# Approximate values from a learned model for real and hypothetical materials (not simulated directly)

| Crystal | Symmetry | Case | Theory | Remark | Result |
|---|---|---|---|---|---|
| TaN (110)–PdSe2 monolayer interface | - | - | ML-r2SCAN+rVV10 with HSE06 band edges | this method failed a lab check | n-type Schottky barrier 1.19 eV |
| amorphous Si0.6Sm0.4O1.8 on GaN | - | - | ML-r2SCAN with hybrid band edges | a learned potential made the glass; this method failed a lab check; 4f levels left out | conduction band discontinuity ΔEc (positive if higher in Si0.6Sm0.4O1.8) 2.98 eV |
| SiO2/HfO2 (amorphous, oxide dipole layer with In/Mg = 50/50) | - | - | ML-r2SCAN meta-GGA | a learned potential made the glass; this method failed a lab check; the HfO2 is largely crystalline | threshold voltage shift -0.270 V |
| I-43m Li3NbO4(100) on Fd-3m ZnGa2O4(110) | - | - | ML-r2SCAN+rVV10 with HSE06 band edges | - | valence band discontinuity ΔEv (positive if higher in Li3NbO4) 0.50 eV |
| AlPt5Cu3 | #164 | (0001) slab | ML-DFT (PBEsol) | - | surface energy γ 1.29 J/m² |
| Tb3CuSiSe7 | #173 | Zr_{Tb} center | ML-HSE06 hybrid DFT | further charges may be stable; 4f levels left out | (+/0) CTL above the VBM 1.62 eV |
| YZn2In | #193 | - | ML-r2SCAN meta-GGA | - | formation enthalpy -0.41 eV/atom |
| Ti | #194 | dilute Ga dopant | ML-r2SCAN meta-GGA | - | solution energy relative to the elemental solute -1.15 eV |
| Ti2AlC on a ZnS (110) substrate | - | - | ML-r2SCAN meta-GGA | - | specific interfacial energy -0.82 J/m² |
| NbNi3 on a Ge (111) substrate | - | - | ML-r2SCAN meta-GGA | - | specific interfacial energy 0.60 J/m² |
| Nb4CrH8W3 | #174 | (12-31) slab | an ML model of the study of adsorption in HSE06 (starting from r2SCAN's structures) | - | ΔE_O* (HSE06) -1.74 eV |
| BaGeO3 (001)/ZnGeP2 (110) interface | - | - | ML-r2SCAN+rVV10 with HSE06 band edges | - | valence band discontinuity ΔEv (positive if higher in BaGeO3) -3.19 eV |
| CaBiCoO5 | #14 | - | ML-r2SCAN+U | - | CBM effective mass 0.85 mₑ |
| Mg2AlTaN4 | #31 | V_{N} center | ML-r2SCAN with HSE06 band edges | further charges may be stable | (+/0) CTL above the VBM 3.37 eV |
| crystalline Y3AlN4 gate electrode on a-HfO2 | - | - | ML-r2SCAN meta-GGA | a learned potential made the glass | ideal work of separation with unrelaxed surfaces 2.74 J/m² |
| Li6Ni16N | Im-3m | Ni migration by the interstitial mechanism, path: the easiest | ML-r2SCAN on a learned potential's paths | - | migration energy 0.46 eV |
| Nb2Pt3S8 | Pbam | - | ML-r2SCAN+rVV10 | - | effective mass of holes 1.38 mₑ |
| In2Hg2NF13 | Cmm2 | - | ML-r2SCAN meta-GGA | - | average LTC at 300 K excluding isotope scattering, from r2SCAN Boltzmann transport calculations 0.81 W/(m·K) |
| Ca2FeCu2Si2Pt8 | Fmm2 | (010) surface | ML-r2SCAN meta-GGA | - | WF 4.19 eV |
| CdSe | #136 | (110) slab | ML-r2SCAN meta-GGA | - | VBM depth below vacuum 6.05 eV |
| Na5Dy4C4O16F | #82 | - | ML-r2SCAN meta-GGA | - | average LTC at 300 K excluding isotope scattering, from r2SCAN Boltzmann transport calculations 1.21 W/(m·K) |
| amorphous Si61B26N13 at 2.261 g/cm³ | - | - | ML-r2SCAN+rVV10 | a learned potential made the glass | formation energy E_f 0.06 eV/atom |
| NbC | #225 | one carbon and one niobium atom with their lattice sites swapped, charge: 0 | ML-r2SCAN meta-GGA | - | site-exchange energy for two neighboring atoms 14.81 eV |
| Cu3I2 | #11 | (011) slab | ML-r2SCAN meta-GGA | - | surface energy γ 0.08 J/m² |
| Y2PtSn | #194 | - | ML-r2SCAN meta-GGA | - | formation enthalpy -1.06 eV/atom |
| S2SeBi5 | Cmmm | - | ML-r2SCAN+rVV10 | - | formation enthalpy -0.19 eV/atom |
| MoRu | #63 | (041) slab | ML-r2SCAN+rVV10 | - | WF 4.60 eV |
| Rb3TeF | #147 | V_{F}⁰ center, F-rich | ML-r2SCAN+rVV10 | - | ΔEf 6.43 eV |
| Ca2CuPtO6 | #14 | - | ML-r2SCAN+U | without LO-TO splitting | highest-frequency Γ mode without LO–TO splitting 635 cm-1 |
| Sc3Sb2Te | #63 | - | ML-r2SCAN meta-GGA | - | ρ(300 K) 29.9 μΩ-cm |
| Ge | #166 | dilute Au dopant | ML-r2SCAN+rVV10 | - | solution energy relative to the elemental solute 1.01 eV |
| TeS glass (atomic ratio Te:S = 78:22) | - | - | ML-r2SCAN with HSE06's shift | a learned potential made the glass; this method failed a lab check | estimated band gap energy by the Tauc method 0.54 eV |